# ML estimates for known or invented materials

- Fe7 Hf1 La2 Sn6 (#123): ML-r2SCAN plasmonic quality −ε1/ε2 at 633 nm 0.04
- Zr5AlSn3 (P63/mcm): ML-r2SCAN mean sound speed 3.57 km/s
- C12H20CoN12K2O18 (P-1): ML-r²SCAN+rVV10 hydrostatic bulk modulus 25 GPa
- Ag1 Zn15 (#14): ML-r2SCAN interband ε2 (1 eV) 37.4
- B12H12N2Se16Sb2 (C2): ML-r²SCAN+rVV10 longitudinal sound speed 3.48 km/s
- ordered Zn0.75Cd2.25Ge (#183): ML-r2SCAN longitudinal sound speed 3.50 km/s
- Ba2 Ge3 Rh4 Sb1 (#115): ML-r2SCAN universal anisotropy index 0.58
- Ca1 Ga2 Ni5 (#139): ML-r2SCAN highest plasma frequency 4.03 eV
- Ni2SrRhO6 (C2/m): ML-r2SCAN isochoric specific heat at 298 K 0.472 J/(g K)
- Cd2GaRhO5 (P4122): ML-r2SCAN hole mass (in the ab plane) 4.3 m_e
- O10 Po3 Zn4 (#2): ML-r²SCAN and HSE06 ionic permittivity 10.3
- Cu1 Ir1 Rh6 (#123): ML-r2SCAN width of hyperbolic range 0.000 eV